Estimates from a network trained on simulations for materials that may not exist (not calculations).

Q: What does ML-r2SCAN give for monoclinic Mo1 O6 Se1 Sr1 (No. 14)?
A: The ε(0) is 11.6.